## Lu<sub>24</sub>O<sub>41</sub>V<sub>2</sub> (space group P222)
ML-DFT-r2SCAN results
energy of cohesion: 7.12 eV per atom